Estimates, from a fitted model

Columns: ML-estimated band gap [electron-volts]; ML-estimated room-temperature thermal conductivity [W/mK]; ML-estimated Debye temperature [K]
AlPO3.99Se0.01 is 8.16 3.79 480
LaNb6.99Sb0.01O19 is 3.51 1.74 420
Ca0.75Gd1.25CoO4 is 2.22 3.04 430
Cs1.9Tl0.1HgPdCl6 is 2.17 0.52 150
Al4.8AsB1.2 [R-3m] is 1.28 15.0 490
Zn4As3 is 0.95 2.13 270
Cu0.01Bi1.9Sb0.1Se2S is 0.57 0.67 180
PF3 is 7.72 1.72 160
Cs3Sb2Br1.88I7.12 is 2.06 0.272 110
CsGdS4 is 2.52 1.10 220
Cs3La0.99Ce0.01P2O8 is 7.00 1.24 270
Ge(SO3)2 is 5.79 4.76 320
LiNi2GaO4 [Pmn21] is 3.57 7.9 570
HoS2 [Fm-3m] is 1.96 2.54 310
Sr0.125Ba0.375TaO3 is 3.74 2.08 400
In0.8Ga0.6Sb0.2As0.4 is 0.41 3.29 190
SiHg2Se4 is 1.61 0.62 170
Sn0.09Mn0.91Se is 2.29 1.75 230
Ca0.98Na0.02O is 7.08 17.8 640
LaBe3P3 is 0.45 6.4 510
TaP2H2CO8 is 4.34 2.34 330
HoCuTeSe is 1.22 1.33 210
Cs2Sn2.92Ru0.08HgO8 is 2.79 1.87 260
Rb3BrO is 2.50 0.89 170
La0.05Fe1.95O3 is 2.14 8.5 570
NaGaSe2 is 2.93 1.62 210
Mg0.87Co0.13O is 4.05 8.8 840
Lu0.7Er0.3VO4 is 3.65 6.3 410
CsTb2Na3Te5 is 1.71 0.71 160
Gd3.2Sc0.8S6 is 1.78 1.23 290
Ag2Te0.6Se0.4 is 0.10 0.262 150
CrH9I3N3 [P-1] is 1.85 1.61 200